Machine-learning estimates, not calculations

monoclinic HfO2 (P21/c), calcium–selenium defect pair (Ca_Hf–Se_O) by estimated HSE06 (remark: shallow levels aren't counted) → transition level above valence band (+6/+4) 0.39 eV